| formula | symmetry | method | zero-point vibrational energy [meV/atom] |
|---|---|---|---|
| CuScOS | No. 17 | ML-r²SCAN | 49 |
| CaV₄O₉ (calcium vanadium oxide) | No. 85 | ML-r²SCAN+U | 76 |
| CdBeS₂ (cadmium beryllium sulfide) | No. 44 | ML-r²SCAN | 51 |
| Ba3LuS4Cl | Pnma | ML-r²SCAN+rVV10 | 27 |
| Sn-Ga compound SnGa₂ | No. 74 | ML-r²SCAN | 20 |
| LiZn₂InSe₄ (lithium zinc indium selenide) | No. 121 | ML-r²SCAN | 31 |
| UO₂ (uranium oxide) | No. 14 | ML-r²SCAN | 55 |
| Sr-Ag-Ga compound SrAg₄Ga₂ | No. 65 | ML-r²SCAN | 20 |
| Nb-Ru compound Nb₃Ru | No. 223 | ML-r²SCAN | 31 |
| NaAg₂SbAs₂O₉ | No. 217 | ML-r²SCAN | 64 |
| famatinite-type Ga₃InN₄ | - | ML-r²SCAN | 74 |
| SbSiS3 | R-3 | ML-r²SCAN+rVV10 | 43 |
| Tl₈Cu₂NiBiTe₃O₁₈ | No. 14 | ML-r²SCAN+U | 49 |
| Sr₃Te₂S | No. 164 | ML-r²SCAN+rVV10 | 22 |
| Ni₄Nb₂O₉ (nickel niobium oxide) | No. 165 | ML-r²SCAN+U | 66 |
| Na₄InO (sodium indium oxide) | No. 216 | ML-r²SCAN | 29 |